# ML estimates for known or invented materials

We ran ML-r2SCAN+rVV10 on amorphous hafnium aluminum silicon oxide (Hf0.89Al0.06Si0.05O1.97) (remark: a learned potential made the glass) and found that its Young's modulus E is 148 GPa.
We ran ML-r2SCAN+rVV10 on amorphous tungsten silicon hafnium oxide (W0.63Si0.31Hf0.06O2.63) (remark: a learned potential made the glass) and found that its Young's modulus E is 41.8 GPa.
We ran ML-r2SCAN+rVV10 on amorphous Ta74Fe26 oxide (remark: a learned potential made the glass) and found that its Young's modulus E is 90 GPa.
When amorphous SiInLaON (21.1 at.% Si, 10.5 at.% In, 8.9 at.% La, 35.7 at.% O and 23.8 at.% N) is calculated with ML-r2SCAN+rVV10 (remark: a learned potential made the glass), the Young's modulus E is 107 GPa.
We ran ML-r2SCAN+rVV10 on amorphous lanthanum strontium hafnium oxide (La0.42Sr0.37Hf0.21O1.42) (remark: a learned potential made the glass) and found that its Young's modulus E is 73 GPa.
We ran ML-r2SCAN+rVV10 on amorphous Sb24Si32Se44 (remark: a learned potential made the glass) and found that its Young's modulus E is 24.5 GPa.
When amorphous Fe62Si19B11Nb8 is calculated with ML-r2SCAN (remark: a learned potential made the glass; the modulus is about 15% above a fully relaxed glass's), the Young's modulus E is 167 GPa.
We ran ML-r2SCAN on amorphous Ni-Co-B (26 at.% Co and 20 at.% B, balance Ni) (remark: a learned potential made the glass; the modulus is about 15% above a fully relaxed glass's) and found that its Young's modulus E is 146 GPa.
We ran ML-r2SCAN on amorphous W-Y (42 at.% Y, balance W) (remark: a learned potential made the glass; the modulus is about 15% above a fully relaxed glass's) and found that its Young's modulus E is 78 GPa.
When amorphous Si-Ge-Sn (22 at.% Ge and 7 at.% Sn, balance Si) is calculated with ML-r2SCAN+rVV10 (remark: a learned potential made the glass), the Young's modulus E is 94 GPa.
When amorphous indium silicon oxide (In0.67Si0.33O1.665) is calculated with ML-r2SCAN+rVV10 (remark: a learned potential made the glass), the Young's modulus E is 93 GPa.
We ran ML-r2SCAN on amorphous Cu-Zr-Si (36 at.% Zr and 4 at.% Si, balance Cu) (remark: a learned potential made the glass; the modulus is about 15% above a fully relaxed glass's) and found that its Young's modulus E is 92 GPa.
When SiZrAlMgO$_x$N$_y$ glass (Si:Zr:Al:Mg = 67:17:9:7, O:N = 63:37) is calculated with ML-r2SCAN+rVV10 (remark: a learned potential made the glass), the Young's modulus E is 135 GPa.
We ran ML-r2SCAN+rVV10 on amorphous Ti70La23Ni7 oxide (remark: a learned potential made the glass) and found that its Young's modulus E is 110 GPa.
We ran ML-r2SCAN+rVV10 on amorphous hafnium tantalum aluminum oxide (Hf0.52Ta0.39Al0.09O2.15) (remark: a learned potential made the glass) and found that its Young's modulus E is 125 GPa.
When amorphous Si85Sc15 at 2.404 g/cm³ is calculated with ML-r2SCAN+rVV10 (remark: a learned potential made the glass), the Young's modulus E is 113 GPa.
We ran ML-r2SCAN+rVV10 on amorphous Ga-B-O (cation ratio Ga:B = 52:48) (remark: a learned potential made the glass) and found that its Young's modulus E is 74 GPa.
When amorphous Fe-B-W (34 at.% B and 6 at.% W, balance Fe) is calculated with ML-r2SCAN (remark: a learned potential made the glass; the modulus is about 15% above a fully relaxed glass's), the Young's modulus E is 217 GPa.
When amorphous Te-Sb-Se (10 at.% Sb and 3 at.% Se, balance Te) is calculated with ML-r2SCAN+rVV10 (remark: a learned potential made the glass), the Young's modulus E is 19.7 GPa.
We ran ML-r2SCAN+rVV10 on amorphous C63B26Al9H2 at 2.580 g/cm³ (remark: a learned potential made the glass) and found that its Young's modulus E is 311 GPa.
When amorphous bismuth niobium lanthanum oxide (Bi0.42Nb0.41La0.17O1.91) is calculated with ML-r2SCAN+rVV10 (remark: a learned potential made the glass), the Young's modulus E is 61 GPa.
When amorphous Al56Ti22Zr15Sr7 oxide is calculated with ML-r2SCAN+rVV10 (remark: a learned potential made the glass), the Young's modulus E is 131 GPa.
We ran ML-r2SCAN+rVV10 on amorphous LaAlON (27.6 at.% La, 15.5 at.% Al, 41.6 at.% O and 15.4 at.% N) (remark: a learned potential made the glass) and found that its Young's modulus E is 89 GPa.
When amorphous tin germanium indium oxide (Sn0.82Ge0.11In0.07O1.965) is calculated with ML-r2SCAN+rVV10 (remark: a learned potential made the glass), the Young's modulus E is 121 GPa.